Estimates, from a fitted model

ML-estimated thermal conductivity [W/(m K)]:
K₂Sn₀.₆Si₀.₄As₂ is 1.00
niobium triiodide (NbI₃) is 1.17
Ag4SnTe2S8 is 0.382
Ca0.0045Mg0.04Mn0.0255Al1.99Zn0.91Fe0.04O4 is 8.7
Co2O3 is 17.2
Lu₂Fe₁₂As₇ is 2.58
Ti₀.₈₄Nd₀.₁₆O₁.₉₂₆ is 2.00
Cs₀.₉₈Li₀.₀₂F is 0.74
Cu₀.₆₈Ag₀.₂₇Te₂Au₀.₀₃In is 1.60
K7TaN4 is 1.55
CaNiSeTe is 1.58
InGeSe3 is 1.47
NaCe₃Sb₄S₆O₆ is 1.03
HfMnSb (F-43m, No. 216) is 9.9
Cr₃Bi₅Se₃S₉ is 0.76
Fe₁₂P₇Ce₂ (P-6, No. 174) is 3.69
NdInB2S6 (P21/c) is 1.32
K₃ReSb₃Te₇S is 0.58
NaInF₄ is 2.92
NaCaF₃ is 3.66
CdSe0.98S0.02 is 5.3
Sm3B5O12 is 5.0
ZrTeSe (C2/m, No. 12) is 3.14
Sc₁.₃₉Yb₀.₆₁Si₂O₇ is 5.1